Estimated by a model fitted to DFT

At the estimated HSE06 level, a pair made of an O-site vacancy and vanadium at an interstitial site in HfO2 (Pca21, #29) shows a pairing energy for V_O (q = +2) + vanadium_i (q = +1) → (V_O-vanadium_i) (q = +3) (isolated defects minus complex) of 0.4 eV. At the ML-estimated HSE06 level, a pair made of Be at an interstitial site and Li at an interstitial site in GaN shows a pairing energy for Be_i (q = +2) + Li_i (q = +1) + 2 e⁻ → (Be_i-Li_i) (q = +1) (isolated defects minus complex) of -0.13 eV.